# A fitted model's guesses for materials that may not exist (not calculations)

* cubic ordered RhGa₀.₅In₀.₅ (space group Fm-3m), (110) face: ML-RPBE hydrogen adsorption energy calculated with the RPBE functional -0.2 eV
* In0.0625Al0.875Ga0.0625N/In0.0625Al0.9375N on GaN(0001): ML-HSE06 + SOC (remark: this method failed a lab check) electron barrier from the first layer into the second layer 0.1 eV
* cubic CuRu (space group Pm-3m), (221) face: ML-r2SCAN+rVV10 workfunction 4.8 eV
* BeTe(110) covered by MoP(0001): ML-r2SCAN+rVV10 (remark: this method failed a lab check) work of interfacial separation 2.3 J m⁻²
* TiIr/BeTe(110) interface: ML-r2SCAN interfacial energy 0.8 J m⁻²
* cubic La₂O₇Pt₂ (space group Fd-3m), Pr substituting for La (Pr_La): an ML model of the study of a defect (r2SCAN, against HSE06's band edges) (remark: further charges may be stable) defect formation energy at mid-gap under the most favorable growth conditions -0.1 eV
* YPO₄(100)/In₂Se₃(10-10) heterojunction: ML-r2SCAN+rVV10 with HSE06 band edges hole barrier from the film into the substrate -2.8 eV
* Eu2(CN2)F2 (space group P21/c): ML-HSE06+D3 heat of formation -2.2 eV per atom
* orthorhombic Co₂Rh₅Ta (space group Pbam): ML-r2SCAN, from the Fermi surface average plasma frequency 3.6 eV
* monoclinic H₁₆N₁₃O₄S (space group P2₁): ML-r2SCAN+rVV10 electron effective mass m* 18 m_0
* orthorhombic In₅Sb₃SnTe (space group C222₁), (011) face: ML-r2SCAN+rVV10 IP 4.8 eV
* ZnF₂(100)–Pd(001) interface: ML-r2SCAN+rVV10 with HSE06 band edges n-SBH 1.9 eV